Predictions of a model fitted to DFT for known or invented materials

[an ML model of a dielectric-dependent hybrid + spin-orbit coupling] β-In0.25Ga1.75O3/β-In0.5Ga1.5O3 on β-Ga2O3(−201) (remark: this method failed a lab check): conduction-band edge of β-In₀.₅Ga₁.₅O₃ above that of β-In₀.₂₅Ga₁.₇₅O₃ = -0.13 eV
[an ML model of a dielectric-dependent hybrid + spin-orbit coupling] PbZrO₃/BiScO₃ on Ba₀.₅Pb₀.₅SnO₃(001) (remark: this method failed a lab check): conduction-band edge of BiScO₃ above that of PbZrO₃ = -0.12 eV
[an ML model of a dielectric-dependent hybrid + spin-orbit coupling] PbZr₀.₂₅Ti₀.₇₅O₃/NaTa₀.₂₅Sb₀.₇₅O₃ on LSAT(001) (remark: this method failed a lab check): conduction-band edge of NaTa₀.₂₅Sb₀.₇₅O₃ above that of PbZr₀.₂₅Ti₀.₇₅O₃ = 0.24 eV
[an ML model of a dielectric-dependent hybrid + spin-orbit coupling] LaAl₀.₅Sc₀.₅O₃/K₀.₅Na₀.₅SbO₃ on KTa₀.₇₅Sb₀.₂₅O₃(001) (remark: this method failed a lab check): conduction-band edge of K₀.₅Na₀.₅SbO₃ above that of LaAl₀.₅Sc₀.₅O₃ = -4.04 eV
[an ML model of a dielectric-dependent hybrid + spin-orbit coupling] CaSnO₃/CaZr₀.₇₅Ti₀.₂₅O₃ on BaSn₀.₅Ge₀.₅O₃(001) (remark: this method failed a lab check): conduction-band edge of CaZr₀.₇₅Ti₀.₂₅O₃ above that of CaSnO₃ = 0.63 eV
[an ML model of a dielectric-dependent hybrid + spin-orbit coupling] YScO₃/LaSc₀.₇₅Lu₀.₂₅O₃ on GdScO₃(001) (remark: this method failed a lab check): conduction-band edge of LaSc₀.₇₅Lu₀.₂₅O₃ above that of YScO₃ = -0.34 eV
[an ML model of a dielectric-dependent hybrid + spin-orbit coupling] LaAl0.25Lu0.75O3/SrTiO3 on KTa0.75Nb0.25O3(001) (remark: this method failed a lab check): conduction-band edge of SrTiO₃ above that of LaAl₀.₂₅Lu₀.₇₅O₃ = -3.19 eV
[an ML model of a dielectric-dependent hybrid + spin-orbit coupling] BiInO₃/PbSnO₃ on Ba₀.₅Pb₀.₅TiO₃(001) (remark: this method failed a lab check): conduction-band edge of PbSnO₃ above that of BiInO₃ = -0.66 eV
[an ML model of a dielectric-dependent hybrid + spin-orbit coupling] β-In₀.₅Ga₁.₅O₃/β-Al₁.₂₅Ga₀.₇₅O₃ on β-AlIn₀.₅Ga₀.₅O₃(010) (remark: this method failed a lab check): conduction-band edge of β-Al₁.₂₅Ga₀.₇₅O₃ above that of β-In₀.₅Ga₁.₅O₃ = 1.66 eV
[an ML model of a dielectric-dependent hybrid + spin-orbit coupling] LaGaO₃/SrHf₀.₇₅Sn₀.₂₅O₃ on PbZr₀.₂₅Sn₀.₇₅O₃(001) (remark: this method failed a lab check): conduction-band edge of SrHf₀.₇₅Sn₀.₂₅O₃ above that of LaGaO₃ = 0.84 eV
[an ML model of a dielectric-dependent hybrid + spin-orbit coupling] PbTiO₃/LaAl₀.₅In₀.₅O₃ on PrScO₃(001) (remark: this method failed a lab check): conduction-band edge of LaAl₀.₅In₀.₅O₃ above that of PbTiO₃ = 2.66 eV
[an ML model of a dielectric-dependent hybrid + spin-orbit coupling] β-Al1.5In0.25Ga0.25O3/β-Al1.25In0.5Ga0.25O3 on β-Al0.25In0.25Ga1.5O3(−201) (remark: this method failed a lab check): conduction-band edge of β-Al₁.₂₅In₀.₅Ga₀.₂₅O₃ above that of β-Al₁.₅In₀.₂₅Ga₀.₂₅O₃ = -0.30 eV
[an ML model of a dielectric-dependent hybrid + spin-orbit coupling] PbZr₀.₂₅Sn₀.₇₅O₃/SrZrO₃ on BaSnO₃(001) (remark: this method failed a lab check): conduction-band edge of SrZrO₃ above that of PbZr₀.₂₅Sn₀.₇₅O₃ = 1.44 eV
[an ML model of a dielectric-dependent hybrid + spin-orbit coupling] β-Al0.25In0.5Ga1.25O3/β-AlGaO3 on β-Al0.25In0.5Ga1.25O3(−201) (remark: this method failed a lab check): conduction-band edge of β-AlGaO₃ above that of β-Al₀.₂₅In₀.₅Ga₁.₂₅O₃ = 0.64 eV
[an ML model of a dielectric-dependent hybrid + spin-orbit coupling] β-Al₀.₂₅In₀.₂₅Ga₁.₅O₃/β-Al₁.₂₅In₀.₅Ga₀.₂₅O₃ on β-Al₁.₂₅Ga₀.₇₅O₃(010) (remark: this method failed a lab check): conduction-band edge of β-Al₁.₂₅In₀.₅Ga₀.₂₅O₃ above that of β-Al₀.₂₅In₀.₂₅Ga₁.₅O₃ = 0.38 eV
[an ML model of a dielectric-dependent hybrid + spin-orbit coupling] SrSnO₃/K₀.₅Na₀.₅Ta₀.₂₅Nb₀.₇₅O₃ on SrSnO₃(001) (remark: this method failed a lab check): conduction-band edge of K₀.₅Na₀.₅Ta₀.₂₅Nb₀.₇₅O₃ above that of SrSnO₃ = -0.55 eV